Surrogate-model predictions

According to estimated r²SCAN+rVV10, the hexagonal AlN (11-20)/rhombohedral PrAlO3 (10-14) interface has an interface separation energy of 2.01 J m⁻².

According to estimated r²SCAN+rVV10, the cubic NdTe (100)/tetragonal FeNi (001) interface has an interface separation energy of 2.07 J m⁻².

According to estimated r²SCAN+rVV10, the hexagonal YSF (0001)/tetragonal PdSe (100) interface has an interface separation energy of 0.39 J m⁻².

At the estimated r²SCAN+rVV10 level, Fe(110) on SnO2(101) (rutile structure) (remark: this method failed a lab check: a work of adhesion's change between two substrates) shows a work of interfacial separation per unit area of 2.9 J m⁻².

According to estimated r²SCAN+rVV10, the tetragonal Sr2ZnN2 (110)/tetragonal Sr4P2O (001) interface has an interface separation energy of 1.05 J m⁻².

According to estimated r²SCAN+rVV10, the cubic HfRu (110)/cubic SrF2 (110) interface (remark: this method failed a lab check: work of separation) has an interface separation energy of 0.87 J m⁻².

At the estimated r²SCAN+rVV10 level, the hexagonal TiSe (10-10)/cubic LuIr2 (110) interface shows an interface separation energy of 2.84 J m⁻².

According to estimated r²SCAN+rVV10, the hexagonal Zr (0001)/cubic LiTl (111) interface has an interface separation energy of 2.05 J m⁻².